Surrogate-model predictions for possibly hypothetical materials.

ML-r²SCAN+rVV10 with HSE06 band edges run on Pm-3m ScPt(110) on Aea2 Si2CN4(100) (remark: this method failed a lab check) finished: Schottky barrier height for electrons = 2.82 eV
ML-r²SCAN run on Cr3Ti on amorphous ZrO2 (remark: a learned potential made the glass) finished: unrelaxed work of separation = 3.68 J/m2